Values estimated by a neural network (not calculations).

According to ML-DFT-r2SCAN, Mg4ScSe5 (P4/mmm) has a reflectivity for light of wavelength 633 nm of 11.3 %.
According to ML-DFT-r2SCAN, IrPt3RuSr2Y7 (Ibam) has a reflectivity for light of wavelength 633 nm of 50.9 %.
According to ML-DFT-r2SCAN, Au6MgPd5 (Pc) has a reflectivity for light of wavelength 633 nm of 61.0 %.
At the ML-DFT-r2SCAN level, NbPt3Zr4 (Pmmm) shows a reflectivity for light of wavelength 633 nm of 62.1 %.
According to ML-DFT-r2SCAN, Ba3Ge2Zn3 (Cmcm) has a reflectivity for light of wavelength 633 nm of 46.5 %.
According to ML-DFT-r2SCAN, Ca4GaRh3 (Pmm2) has a reflectivity for light of wavelength 633 nm of 51.9 %.
At the ML-DFT-r2SCAN level, Y6Ni2Pd (Immm) shows a reflectivity for light of wavelength 633 nm of 56.2 %.
According to ML-DFT-r2SCAN, Ba2Pd4Ga3In (P-4m2) has a reflectivity for light of wavelength 633 nm of 69.5 %.
At the ML-DFT-r2SCAN level, ScIr2Pd4 (R-3m) shows a reflectivity for light of wavelength 633 nm of 66.0 %.
At the ML-DFT-r2SCAN level, Sr8Sc9GeTe2Au2 (P63mc) shows a reflectivity for light of wavelength 633 nm of 48.7 %.
According to ML-DFT-r2SCAN, Ge6Rh4Y (I-42m) has a reflectivity for light of wavelength 633 nm of 47.0 %.
According to ML-DFT-r2SCAN, C2CrGe2Sc3 (P3m1) has a reflectivity for light of wavelength 633 nm of 52.8 %.
According to ML-DFT-r2SCAN, MgRh2Zn6 (C2/m) has a reflectivity for light of wavelength 633 nm of 56.3 %.
According to ML-DFT-r2SCAN, La2NiZn7 (P-4m2) has a reflectivity for light of wavelength 633 nm of 62.3 %.
At the ML-DFT-r2SCAN level, Ti2V3Ag10Au5 (P-31m) shows a reflectivity for light of wavelength 633 nm of 61.8 %.
According to ML-DFT-r2SCAN, Hf3NiZn2As3 (Amm2) has a reflectivity for light of wavelength 633 nm of 48.3 %.
According to ML-DFT-r2SCAN, CaIn14Mg6Pd3 (Pmm2) has a reflectivity for light of wavelength 633 nm of 77.2 %.
According to ML-DFT-r2SCAN, B2Rh5Sc2Sn (P4/mbm) has a reflectivity for light of wavelength 633 nm of 49.4 %.
According to ML-DFT-r2SCAN, Al2Fe12Ni3As4Pd3 (P-4m2) has a reflectivity for light of wavelength 633 nm of 56.5 %.
According to ML-DFT-r2SCAN, As3Mg2Zn (R-3m) has a reflectivity for light of wavelength 633 nm of 34.7 %.
At the ML-DFT-r2SCAN level, Mg4PdSnTlZr4 (P4/nmm) shows a reflectivity for light of wavelength 633 nm of 57.8 %.
At the ML-DFT-r2SCAN level, MnCuGe (Cm) shows a reflectivity for light of wavelength 633 nm of 56.6 %.
At the ML-DFT-r2SCAN level, CaPt2In (P63/mmc) shows a reflectivity for light of wavelength 633 nm of 61.0 %.
At the ML-DFT-r2SCAN level, Al3Au2Mo2NiSc (Amm2) shows a reflectivity for light of wavelength 633 nm of 53.5 %.
At the ML-DFT-r2SCAN level, HfWZn4 (I4/mcm) shows a reflectivity for light of wavelength 633 nm of 48.2 %.
According to ML-DFT-r2SCAN, Ru3Ti4W (P4/mmm) has a reflectivity for light of wavelength 633 nm of 58.7 %.
At the ML-DFT-r2SCAN level, Ag7Eu2Sc3 (P2/m) shows a reflectivity for light of wavelength 633 nm of 56.8 %.
At the ML-DFT-r2SCAN level, BiCSc3 (Pm-3m) shows a reflectivity for light of wavelength 633 nm of 38.0 %.
According to ML-DFT-r2SCAN, Pt4Bi3 (I4/mmm) has a reflectivity for light of wavelength 633 nm of 64.6 %.
At the ML-DFT-r2SCAN level, Cu3Ge4PtTh2 (P-4m2) shows a reflectivity for light of wavelength 633 nm of 55.8 %.
At the ML-DFT-r2SCAN level, CaRh18Ru15Sr2 (Cmmm) shows a reflectivity for light of wavelength 633 nm of 73.1 %.
At the ML-DFT-r2SCAN level, Ge3PSe4Tb8 (R-3m) shows a reflectivity for light of wavelength 633 nm of 35.6 %.